Learned estimates of DFT results for known or invented materials (not first-principles results).

ML-r2SCAN+rVV10 predicts that the (130) surface of YTe3 [Cmcm] has a tensile surface stress averaged over directions of 0.40 N/m.
ML-r2SCAN+U gives Ca3 Cu1 Ni4 O32 S8 [P-1] a lead of parallel spins over the best other order of -3 meV per magnetic atom.
ML-HSE06 + SOC gives the AlP0.3125As0.6875/Si0.0625Ge0.875Sn0.0625 interface, pseudomorphic on In0.5Ga0.5P(110) a predicted second layer's gap of 0.537 eV.
ML-DFT (r2SCAN) gives Ge1 Rh5 Ta2 [P4/mmm] a Young's modulus of 230 GPa.
ML-DFT (r2SCAN) predicts that Ga1 Mn1 [P213] has a vibrational free energy (100 K) of 26.1 meV/atom.
ML-DFT (r2SCAN) predicts that Ca3Au4Sb2 [C2/m] has a colour CIELAB (L*) of 78.1.
ML-r2SCAN with HSE06 band edges gives RuB2 on AlGaN2(10-10) (remark: this method failed a lab check) a hole barrier of 2.74 eV.
ML-r2SCAN with HSE06 band edges predicts that interstitial O in TiZrO4 [P-1] (in the growth that favours it most) (remark: further charges may be stable) has a formation energy with Fermi level at valence band top (charge +2) of 0.69 eV.